Surrogate-model predictions

| Compound | Theory | Remark | Work of separation W_sep [J/m²] |
|---|---|---|---|
| Pnma ScAlO3(100) on P21/m ZrS3(001) | estimated r²SCAN+rVV10 | - | 0.4 |
| trigonal AgScSe2(10-12) deposited on cubic MgSe(100) | estimated r²SCAN+rVV10 | - | 0.73 |
| Cu(001)/Na2O(110) interface | estimated r²SCAN+rVV10 | this method failed a lab check: a work of adhesion's change between two substrates | 1.1 |
| NiAl(110)/MoO2(010) interface | estimated r²SCAN+rVV10 | this method has passed no lab check, and failed one on pairs that react | 1.2 |
| Im-3m W(110) on P42/mnm ZnF2(110) | estimated r²SCAN+rVV10 | this method failed a lab check: work of separation | 1.08 |
| bcc Na(100) deposited on orthorhombic Zn2SnO4(100) [spinel (110)] | estimated r²SCAN+rVV10 | this method failed a lab check: work of separation | 2.03 |
| Fd-3m Ge(111) on Cmcm BaZnOS(011) | estimated r²SCAN+rVV10 | - | 0.99 |
| P42/mnm MoO2(101) on Pm-3m FeNi3(110) | estimated r²SCAN+rVV10 | - | 2.58 |
| cubic CoSi(100) deposited on orthorhombic CoAsS(100) | estimated r²SCAN+rVV10 | this method failed a lab check: work of separation | 1.73 |
| Pd(111) on ZrO2(001) (baddeleyite structure) | estimated r²SCAN+rVV10 | this method failed a lab check: a work of adhesion's change between two substrates | 1.37 |
| tetragonal NbAs(001) deposited on TiSi2(010) (Fddd) | estimated r²SCAN+rVV10 | - | 3.72 |
| P42/mnm IrO2(100) on Fm-3m Co2FeAl(110) | estimated r²SCAN+rVV10 | - | 3.42 |
| hexagonal Ru(0001) deposited on rhombohedral Bi2Te2S(0001) | estimated r²SCAN+rVV10 | this method failed a lab check: work of separation | 1.65 |
| cubic KCl(100) deposited on rhombohedral ZnTiO3(0001) | estimated r²SCAN+rVV10 | - | 0.68 |
| cubic BAs(110) deposited on hexagonal BeO(11-20) | estimated r²SCAN+rVV10 | - | 0.32 |
| fluorite-type NiSi2(110) deposited on orthorhombic HfSi(001) | estimated r²SCAN+rVV10 | - | 2.21 |
| P4/mmm PdHg(101) on Fd-3m YNi2(111) | estimated r²SCAN+rVV10 | - | 2.8 |
| fcc Co(100) deposited on trigonal Ta2C(0001) | estimated r²SCAN+rVV10 | - | 5.29 |
| Fd-3m C(111) on P-3m1 Ho2O2Se(0001) | estimated r²SCAN+rVV10 | - | 1.58 |
| spinel ZnCr2O4(100) deposited on orthorhombic SiSe2(010) | estimated r²SCAN+rVV10 | - | 0.73 |
| hexagonal Pt2Si3(10-10) deposited on anti-ThCr2Si2-type La2BiO2(101) | estimated r²SCAN+rVV10 | - | 1.73 |
| Fm-3m Cs2SnCl6(111) on Pmn21 Cu3AsS4(010) | estimated r²SCAN+rVV10 | - | 0.26 |
| α-MoB(001) deposited on CrB-type TaB(001) | estimated r²SCAN+rVV10 | - | 4.94 |
| Pm-3m Ca3SnO(110) on Pna21 ZnSiN2(010) | estimated r²SCAN+rVV10 | - | 1.27 |
| I-4 ZnAl2Se4(001) on P-4m2 Ga2AsP(001) [zincblende (100)] | estimated r²SCAN+rVV10 | - | 1.92 |
| hexagonal MoC(10-10) deposited on tetragonal RbN3(001) | estimated r²SCAN+rVV10 | this method failed a lab check: work of separation | 1.27 |
| orthorhombic RuSb2(110) deposited on orthorhombic LaScO3(100) | estimated r²SCAN+rVV10 | - | 0.68 |
| bcc Na(100) deposited on rhombohedral B13C2(0001) | estimated r²SCAN+rVV10 | - | 1.64 |
| Pt(001)/N-ended MoN(11−20) interface | estimated r²SCAN+rVV10 | this method has passed no lab check, and failed one on pairs that react | 2.39 |
| fcc Cu(100) deposited on C49 ZrSi2(001) | estimated r²SCAN+rVV10 | - | 2.9 |
| orthorhombic ZrGe2(021) deposited on cubic LaMg(110) | estimated r²SCAN+rVV10 | - | 2.54 |
| WC-type MoP(0001) deposited on rhombohedral Ge4As2Te7(0001) | estimated r²SCAN+rVV10 | this method failed a lab check: work of separation | 2.24 |